Estimated by a model fitted to DFT

We ran ML-predicted HSE06 on a complex of Ga at a Ti site and La on the Ti site in rutile (TiO2) and found that its binding energy associated with Ga_Ti(-1) + La_Ti(-1) → Ga_Ti–La_Ti(-2) is 0.06 eV.